Learned estimates of DFT results for real and hypothetical materials (not first-principles results):

| Compound | Method | Remark | Work of separation [J/m²] |
|---|---|---|---|
| 2L-VMn2Te2 | ML-r2SCAN+rVV10 | this method failed a lab check | 0.342 |
| 2L-In2Se5 | ML-r2SCAN+rVV10 | this method failed a lab check | 0.317 |